Surrogate-model predictions

diamond cubic Si (Fd-3m), Sn_Si substitutional defect with Fe at an interstitial site as its nearest neighbour by ML-estimated HSE06 (remark: shallow levels aren't counted) → +1/0 level relative to the VBM 0.79 eV
Hf0.5Zr0.5O2 in hafnia's polar orthorhombic form, with Hf and Zr in alternate (001) planes, Cu on Hf's site next to S on O's site by ML-estimated HSE06 (remark: shallow levels aren't counted) → -2/-3 thermodynamic level (from VBM) 3.1 eV
cubic GaP, Ge_Ga-Co_i complex by ML-HSE06 (remark: shallow levels aren't counted) → transition level above valence band (+1/0) 1.7 eV
α-Al2O3, Be_Al substitution paired with a germanium atom occupying an aluminum site by ML-estimated HSE06 (remark: shallow levels aren't counted) → location of ε(+1/0) above the valence band edge 0.7 eV